Estimates from a network trained on simulations for materials that may not exist (not first-principles results)

compound; space group; method; remark; result
Ag₂GeHgS₃Te; Cm, monoclinic; ML-r2SCAN shifted to the HSE06 gap; -; optical anisotropy Δn (589 nm) 0.33
Ba₂Cu₄Ge₃La; P-4m2, tetragonal; ML-r²SCAN; -; position of the lowest plasmon resonance 11.8 eV
H₃₄N₂Ni₂O₂₀Sb₂₂; P-1, triclinic; ML-r2SCAN+rVV10; -; estimated direct band gap deformation potential ∂Eg,dir/∂ln V 1.52 eV
Ba₆BiI₃S₂; C2/m, monoclinic; ML-r2SCAN+rVV10; -; Fermi-level DOS including spin-orbit effects 0.396 per eV per atom
LiPuF6; R-3; ML-r2SCAN+U; -; vibrational free energy F_vib at T = 100 K 46.7 meV atom⁻¹
amorphous Bi79Zr21 oxide; -; ML-r2SCAN+rVV10; a learned potential made the glass; average bond length 2.240 angstrom
InRu₂Sc₂; P4/mbm, tetragonal; ML-r²SCAN; -; σ_abs/V for a small spherical nanoparticle in water at λ = 400–700 nm 12.2 μm²/μm³
Ga₁₄La₃Pd₁₄Zr₃; C2/c, monoclinic; ML-r²SCAN; -; reflectance dip wavelength 462 nm